Surrogate-model predictions

[ML-predicted r2SCAN+rVV10] I4/mmm In(101)/P4/nmm PrOCl(001) interface (remark: this method failed a lab check: work of separation): work of separation per unit area = 0.25 J/m^2
[ML-predicted r2SCAN+rVV10] P4/mmm TaRu(101)/P4/mbm Hf3Ge2(100) interface: work of separation per unit area = 3.73 J/m^2
[ML-predicted r2SCAN+rVV10] Fm-3m NaBr(100)/P6_3/mmc LaSeF(10-14) interface: work of separation per unit area = 0.45 J/m^2
[ML-predicted r2SCAN+rVV10] P-6m2 NbN(10-10)/Pm-3m YAg(110) interface: work of separation per unit area = 2.63 J/m^2
[ML-predicted r2SCAN+rVV10] P4_2/ncm AuBr(001)/Fm-3m RbCl(100) interface: work of separation per unit area = 0.16 J/m^2
[ML-predicted r2SCAN+rVV10] Pm-3m PrCd(110)/Fm-3m Cu(100) interface: work of separation per unit area = 2.57 J/m^2
[ML-predicted r2SCAN+rVV10] I4/mmm Ba2ZnN2(001)/Pm-3m UO3(100) interface: work of separation per unit area = 2.58 J/m^2
[ML-predicted r2SCAN+rVV10] P6_3/mmc LiO(10-12)/Pnma GaO2H(100) interface: work of separation per unit area = 1.71 J/m^2
[ML-predicted r2SCAN+rVV10] I4/mmm NbPd3(001) on Im-3m Nb(110): work of separation per unit area = 5.05 J/m^2
[ML-predicted r2SCAN+rVV10] P2_1/m ZrTe3(001)/I-42d AgAlSe2(101) interface (remark: this method failed a lab check: work of separation): work of separation per unit area = 0.31 J/m^2
[ML-predicted r2SCAN+rVV10] P63/mmc TiSe(10-10) on P4/mmm NbRu(110): work of separation per unit area = 2.74 J/m^2
[ML-predicted r2SCAN+rVV10] P-3m1 Sc2C(10-10)/Pm-3m Ba3SnO(100) interface: work of separation per unit area = 1.76 J/m^2